Machine-learning estimates for materials that may not exist

ML-r2SCAN+rVV10 run on (11-20)-oriented Cs1 N4 Nb1 W1 surface in P63 finished: surface energy = 1.5 J/m²
ML-r2SCAN+rVV10 run on K1 P2 Pa1 in R-3m finished: hole mass = 1.8 m_e